Estimates for ideal, clean interfaces

According to ML-r2SCAN+rVV10, CoSi(100) [P2_13] on Bi2MgO6(100) [P4_2/mnm] (remark: this method failed a lab check: work of separation) has a work of separation (WoS) of 3.56 J/m2.
According to ML-r2SCAN+rVV10, P6/mmm LaZn5(0001) on C2/m TaSb2(10-1) has a work of separation (WoS) of 1.72 J/m2.
According to ML-r2SCAN+rVV10, MgIn2S4(100) [Fd-3m] on CaWO4(001) [I4_1/a] has a work of separation (WoS) of 0.63 J/m2.
At the ML-r2SCAN+rVV10 level, TiO(001) [C2/m] on Cu3Al(100) [Pmmn] shows a work of separation (WoS) of 2.19 J/m2.
At the ML-r2SCAN+rVV10 level, Mo(100) [Im-3m] on BaNbO3(100) [Pm-3m] shows a work of separation (WoS) of 2.89 J/m2.
According to ML-r2SCAN+rVV10, P63/mmc Re(10-10) on I4/m Ta4N5(100) has a work of separation (WoS) of 3.59 J/m2.
At the ML-r2SCAN+rVV10 level, I4/mcm Pt3Ge(101) on P63mc MoN(11-20) shows a work of separation (WoS) of 3.3 J/m2.
At the ML-r2SCAN+rVV10 level, Hf2S(10-12) [P6_3/mmc] on CaBr2(010) [Pnnm] (remark: this method failed a lab check: work of separation) shows a work of separation (WoS) of 0.82 J/m2.
According to ML-r2SCAN+rVV10, PdCoO2(0001) [R-3m] on ScRh3(111) [Pm-3m] has a work of separation (WoS) of 5.03 J/m2.
At the ML-r2SCAN+rVV10 level, I4/mcm Hf2Si(101) on P42/nmc Nb4O5(101) shows a work of separation (WoS) of 3.55 J/m2.
At the ML-r2SCAN+rVV10 level, SrF2(110) [Fm-3m] on Ga2AsP(100) [P-4m2] [zincblende (110)] shows a work of separation (WoS) of 0.81 J/m2.
At the ML-r2SCAN+rVV10 level, NiSb2(010) [Pnnm] on MoSe2(0001) [P6_3/mmc] (remark: this method failed a lab check: work of separation) shows a work of separation (WoS) of 0.32 J/m2.
At the ML-r2SCAN+rVV10 level, P-62m TaN(10-10) on Pnma Ni3B(010) shows a work of separation (WoS) of 4.47 J/m2.
According to ML-r2SCAN+rVV10, W2C(010) [Pbcn] on Mo(110) [Im-3m] has a work of separation (WoS) of 5.54 J/m2.
According to ML-r2SCAN+rVV10, TmTl(100) [Pm-3m] on Ti2C(100) [Fd-3m] has a work of separation (WoS) of 2.53 J/m2.
According to ML-r2SCAN+rVV10, P63/mcm Hf5Si3(10-10) on Pm-3m TbMg(100) has a work of separation (WoS) of 2.89 J/m2.